Machine-learning estimates, not calculations

According to ML-predicted HSE06, the Sc_C-V_Si pair in 4H-SiC has a fixed-charge binding energy for Sc_C(+1) + v_Si(0) → Sc_C–v_Si(+1) of 5.15 eV.
According to estimated HSE06, Hf in place of one Al atom paired with an In atom occupying an Al site in rhombohedral LaAlO3 in R-3c has a E_B (neutral) of 0.06 eV.